Machine-learning estimates for known or invented materials:

## Al₄Tl₄Pt₃N₃ in Immm
ML-r²SCAN results
lowest of the three principal unscreened plasma energies: 1.93 eV

## MgZnCo₂P₂Cl₂ in Cmc2₁
ML-r2SCAN+rVV10 results
energy gain of the FM state over the most stable alternative spin configuration: -7 meV per magnetic atom